# Predictions of a model fitted to DFT for materials that may not exist (not calculations)

| Formula | Space group | Case | Method | Remark | Result |
|---|---|---|---|---|---|
| V6C5(0001) [P3112] covered by Y2C(0001) [R-3m] | - | - | ML-r²SCAN+rVV10 | this method failed a lab check | work of separation 3.80 J/m² |
| Co3Sc in contact with HfO2 | - | - | ML-DFT-r2SCAN | a learned potential made the glass; this method failed a lab check | effective work function 3.66 eV |
| TaN | No. 225 | v(N) migration, path: the easiest | ML-r²SCAN on a learned potential's paths | - | migration barrier 2.25 eV |
| SiAs4O12 | No. 14 | carbon-on-oxygen substitution, at the defect's most favorable μ limit | ML-r²SCAN with HSE06 band edges | further charges may be stable | formation energy with Fermi level in mid gap 5.85 eV |
| LaPd2Au2 | No. 127 | - | ML-DFT-r2SCAN | - | estimated band gap 0.00 eV |
| Zn2Fe3CrO8 | No. 166 | - | ML-r²SCAN+U | - | formation energy -1.87 eV/atom |
| CdZnTe2(100) [P-4m2] [zincblende (110)] covered by AlF3(11-20) [R-3c] | - | - | ML-r²SCAN+rVV10 | this method failed a lab check | work of separation 0.40 J/m² |
| IrNi3Y4 | No. 11 | (001) facet | ML-DFT-r2SCAN | - | surface energy 1.07 J/m2 |